Machine-learning estimates, not calculations

Crystal; Theory; Remark; Result
Pm-3m TiRu(110) on I4/mmm NbPd3(112); ML-estimated r2SCAN+rVV10; -; work per unit area to separate the interface into two free surfaces 4.57 J/m^2
trigonal La2O2S (0001) with a tetragonal YB4 (100) overlayer; ML-estimated r2SCAN+rVV10; this method failed a lab check: work of separation; work per unit area to separate the interface into two free surfaces 1.45 J/m^2
hexagonal LiPd (0001) with a hexagonal Zr (0001) overlayer; ML-estimated r2SCAN+rVV10; -; work per unit area to separate the interface into two free surfaces 4.07 J/m^2
hexagonal ScB2 (11-20) with a TaN (10-10) [P-62m] overlayer; ML-estimated r2SCAN+rVV10; -; work per unit area to separate the interface into two free surfaces 5.47 J/m^2
fcc Rh (110) with a tetragonal YSi2 (001) overlayer; ML-estimated r2SCAN+rVV10; -; work per unit area to separate the interface into two free surfaces 5.03 J/m^2
pyrite-type PdAs2 (100) with an orthorhombic VB (010) overlayer; ML-estimated r2SCAN+rVV10; -; work per unit area to separate the interface into two free surfaces 3.37 J/m^2
tetragonal Ti2N (210) with an α-Pa (110) overlayer; ML-estimated r2SCAN+rVV10; -; work per unit area to separate the interface into two free surfaces 3.74 J/m^2
L12 ScRh3 (110) with a hexagonal Ta2GaC (0001) overlayer; ML-estimated r2SCAN+rVV10; -; work per unit area to separate the interface into two free surfaces 5.74 J/m^2
interface between Sc (0001) and MgCO3 (10−14); ML-estimated r2SCAN+rVV10; this method failed a lab check: a work of adhesion's change between two substrates; reversible work per unit area to separate the interface into two free surfaces 0.98 J/m^2
1T'-MoTe2 (001) with a rhombohedral MoB2 (10-11) overlayer; ML-estimated r2SCAN+rVV10; -; work per unit area to separate the interface into two free surfaces 1.6 J/m^2
η′-Cu6Sn5 (100) with a cubic Mo3Ga (110) overlayer; ML-estimated r2SCAN+rVV10; -; work per unit area to separate the interface into two free surfaces 3.87 J/m^2
body-centered tetragonal In (110) with an α-V2C (111) overlayer; ML-estimated r2SCAN+rVV10; -; work per unit area to separate the interface into two free surfaces 2.67 J/m^2
perovskite GdGaO3 (110) with a rhombohedral MgPdF6 (01-12) overlayer; ML-estimated r2SCAN+rVV10; -; work per unit area to separate the interface into two free surfaces 2.35 J/m^2
bcc W (110) with a hcp Tl (10-10) overlayer; ML-estimated r2SCAN+rVV10; -; work per unit area to separate the interface into two free surfaces 2.19 J/m^2
rhombohedral KYS2 (10-14) with a cubic Co2MnSi (110) overlayer; ML-estimated r2SCAN+rVV10; this method failed a lab check: work of separation; work per unit area to separate the interface into two free surfaces 1 J/m^2
hexagonal Ti2GaC (0001) with a cubic LaMg2 (111) overlayer; ML-estimated r2SCAN+rVV10; -; work per unit area to separate the interface into two free surfaces 2.92 J/m^2
P-6m2 TaN(11-20) on Fm-3m GeTe(110); ML-estimated r2SCAN+rVV10; this method failed a lab check: work of separation; work per unit area to separate the interface into two free surfaces 1.86 J/m^2
ε-GaSe (0001) with a body-centered tetragonal In (110) overlayer; ML-estimated r2SCAN+rVV10; this method failed a lab check: work of separation; work per unit area to separate the interface into two free surfaces 0.32 J/m^2
Pm-3m VRh3(111) on Pm-3m CoGa(111); ML-estimated r2SCAN+rVV10; -; work per unit area to separate the interface into two free surfaces 4.41 J/m^2
rhombohedral RbIO3 (11-20) with a fcc Ag (110) overlayer; ML-estimated r2SCAN+rVV10; this method failed a lab check: work of separation; work per unit area to separate the interface into two free surfaces 0.66 J/m^2
cubic Ir (100) with a rutile RuO2 (110) overlayer; ML-estimated r2SCAN+rVV10; -; work per unit area to separate the interface into two free surfaces 2.63 J/m^2
rhombohedral MgB9N (0001) with a cubic ZrMo2 (111) overlayer; ML-estimated r2SCAN+rVV10; this method failed a lab check: work of separation; work per unit area to separate the interface into two free surfaces 5.71 J/m^2
CsCl-type ThTe (110) with a tetragonal TaAs (001) overlayer; ML-estimated r2SCAN+rVV10; -; work per unit area to separate the interface into two free surfaces 2.85 J/m^2
β′-NbRu (101) with a MAX-phase Zr2InN (0001) overlayer; ML-estimated r2SCAN+rVV10; -; work per unit area to separate the interface into two free surfaces 4.4 J/m^2
P6/mmm YCu5(0001) on P-3m1 Ba5Ta4O15(0001); ML-estimated r2SCAN+rVV10; this method failed a lab check: work of separation; work per unit area to separate the interface into two free surfaces 0.95 J/m^2
cubic Si (111) with a hexagonal NiSb (10-10) overlayer; ML-estimated r2SCAN+rVV10; this method failed a lab check: work of separation; work per unit area to separate the interface into two free surfaces 1.81 J/m^2
interface between Sr (001) and NbO (110); ML-estimated r2SCAN+rVV10; this method has passed no lab check, and failed one on pairs that react; reversible work per unit area to separate the interface into two free surfaces 1.72 J/m^2
rhombohedral KLaO2 (10-14) with a monoclinic LaTaO4 (100) overlayer; ML-estimated r2SCAN+rVV10; -; work per unit area to separate the interface into two free surfaces 1.11 J/m^2
tetragonal Hf5Te4 (110) with a cubic LaSe (100) overlayer; ML-estimated r2SCAN+rVV10; -; work per unit area to separate the interface into two free surfaces 0.84 J/m^2
L10 NbIr (101) with a β′-NbRu (101) overlayer; ML-estimated r2SCAN+rVV10; -; work per unit area to separate the interface into two free surfaces 4.76 J/m^2
Pm-3m FeNi3(100) on P63/mmc Mg(0001); ML-estimated r2SCAN+rVV10; -; work per unit area to separate the interface into two free surfaces 3 J/m^2
rhombohedral SrZrN2 (10-14) with a trigonal Co2AlSi2 (0001) overlayer; ML-estimated r2SCAN+rVV10; this method failed a lab check: work of separation; work per unit area to separate the interface into two free surfaces 1.63 J/m^2